Machine-learning estimates, not calculations

| crystal | theory | work of separation [J/m²] |
|---|---|---|
| cubic Laves phase PrMg2(111)/monoclinic MoTe2(001) | estimated r²SCAN+rVV10 | 1.6 |